According to ML-r2SCAN, amorphous C76Ta21P3 (remark: a learned potential made the glass) has an energy of formation ΔE_f of 0.1 eV atom⁻¹. According to ML-r2SCAN+rVV10, amorphous 71.3TiO2-22.3GeO2-6.4Nb2O5 (mol%) (remark: a learned potential made the glass) has an energy of formation ΔE_f of -2.9 eV atom⁻¹. At the ML-r2SCAN+rVV10 level, amorphous B49Si35C16 at 2.067 g/cm³ (remark: a learned potential made the glass) shows an energy of formation ΔE_f of 0.4 eV atom⁻¹. At the ML-r2SCAN+rVV10 level, amorphous Ge28Sb17Te37Se18 (remark: a learned potential made the glass) shows an energy of formation ΔE_f of 0.0 eV atom⁻¹.